# Learned estimates of DFT results for real and hypothetical materials (not calculations)

melt-quenched amorphous S$_{0.68}$Si$_{0.32}$ was studied in ML-r²SCAN with HSE06's shift (remark: a learned potential made the glass; this method failed a lab check), where its predicted Tauc gap equals 3.51 eV.

Within ML-r²SCAN+rVV10, NbS3 (space group P21/m) (remark: without LO-TO splitting) is found to have a maximum zone-center phonon frequency (no LO-TO splitting) of 524 cm^-1.

Within an ML model of the study of adsorption in HSE06+D4 (starting from r²SCAN's structures), the (010) surface of SrBi4O7 (space group Pmn21) is found to have an E$_{ads}$ of NH$_3$ (HSE06+D4) of -0.86 eV.

Within ML-HSE06 + SOC, In0.1875Ga0.8125As0.1875Sb0.8125/Hg0.3125Cd0.5625Mg0.125S on In0.8125Ga0.1875As(001) (remark: this method failed a lab check) is found to have a valence-band offset (In$_{0.1875}$Ga$_{0.8125}$As$_{0.1875}$Sb$_{0.8125}$ minus Hg$_{0.3125}$Cd$_{0.5625}$Mg$_{0.125}$S) of 1.63 eV.

Within ML-r²SCAN, melt-quenched amorphous In$_{0.77}$Mg$_{0.13}$Al$_{0.1}$O$_x$ (remark: a learned potential made the glass) is found to have a static relative permittivity of 14.8.

Cu5Ni11F (space group P63/mmc) was studied in ML-r²SCAN+rVV10, where its G-modulus equals 74 GPa.

a Zr$_2$Ga contact to SiGe(110) was studied in ML-r²SCAN with HSE06 band edges (remark: this method failed a lab check), where its electron Schottky barrier equals 0.52 eV.

HfTi$_5$AlRu$_4$Pt$_5$(1 1 0) surface (space group Cmmm) was studied in ML-RPBE, where its RPBE ΔE$_{ads}$(*H) equals -0.57 eV.

SnAlGeO$_5$ (space group Pnnm) was studied in ML-r²SCAN+U and HSE06, where its high-frequency dielectric constant ε$_∞$ equals 3.37.

Within ML-r²SCAN with hybrid band edges, amorphous AlYO3 on InGaAs2 (remark: a learned potential made the glass; this method failed a lab check) is found to have an electron barrier height of 2.91 eV.

Rb$_6$Ag$_3$O$_2$ (space group P$\bar{3}$m1) was studied in ML-r²SCAN, where its plasma energy equals 1.44 eV.

CsRb$_7$Ge$_{16}$Br$_{40}$(1 0 1) surface (space group I4/mcm) (from the bulk band edges) was studied in ML-HSE, where its VBM depth below vacuum equals 6.14 eV.

KFe$_6$Co$_9$Si$_9$ (space group Pma2) was studied in ML-r²SCAN, where its G-modulus equals 53 GPa.

Within ML-r²SCAN, amorphous Al$_2$O$_3$ with a Sr$_3$Cd overlayer (remark: a learned potential made the glass; this method failed a lab check) is found to have an effective work function of 3.25 eV.

SrIn$_6$O$_4$(PO$_4$)$_4$(0 0 1) surface (space group P$\bar{1}$) (from the bulk band edges) was studied in ML-r²SCAN, where its VBM depth below vacuum equals 7.21 eV.

Within ML-r²SCAN, Zn$_2$Sn$_3$(10$\bar{1}$0) surface (space group P$\bar{3}$m1) is found to have a vacuum work function of 4.21 eV.